Surrogate-model predictions

estimated HSE06 run on m-hafnium dioxide, N–Y defect pair (Nᵢ–Y_Hf) finished: binding energy (positive if they attract) (between neutral defects) = 2.6 eV
ML-estimated HSE06 run on alpha-quartz silicon(IV) oxide (P3₂21, #154), C–Zr defect pair (Cᵢ–Zr_Si) finished: binding energy (positive if they attract) (Fermi level at the valence band's top) = 0.71 eV
ML-predicted HSE06 run on 4H-carborundum (P6₃mc, #186), Mn–Al defect pair (Mnᵢ–Al_Si) finished: binding energy (positive if they attract) (Al_Si(-1) + Mn_i(+3) → Al_Si–Mn_i(+2)) = 1.95 eV
ML-predicted HSE06 run on w-aluminium nitride, Sn–Si defect pair (Sn_Al–Si_Al) finished: binding energy (positive if they attract) (Fermi level at mid-gap) = -0.5 eV